Rough figures, taken from calculations and perturbed at random.

In approximate r2SCAN, the lowest energy found at a separation of 4.51 Å relative to the nearest-neighbor pair (charge state +2) associated with Al on Y's site next to a vacancy of O in cubic Y2O3 (Ia-3) is 1.10 eV.
For a system consisting of migration of the Zn interstitial in diamond-cubic C (2+ charge state), the approximate r2SCAN ΔEm for 3D migration is about 0.59 eV.
For migration of the Cr interstitial in zinc blende GaAs (1+ charge state, unpaired electrons: 5), the ΔEm for 3D migration at the approximate HSE06 level of theory is about 0.68 eV.
The table lists the approximate HSE06 pairing energy (neutral pair from neutral constituents, > 0 is attractive) for a complex of Al-site Y and N-site C in wurtzite AlN (P6₃mc) as 0.85 eV.
For GaPSb (Sb content 6.25%)/AlAsP (P content 93.75%), (001) orientation, at the in-plane lattice constant of GaP, the ΔEv (GaP₀.₉₃₇₅Sb₀.₀₆₂₅ relative to AlAs₀.₀₆₂₅P₀.₉₃₇₅) expected from approximate HSE06 + spin-orbit coupling is 0.9 eV.
For a system consisting of migration of the Hf interstitial in orthorhombic YF₃ (2+ charge state) (remark: At the highest saddle the closed shell isn't the lowest electronic state), the approximate r2SCAN energy barrier for migration along [0 1 0] is 0.96 eV.
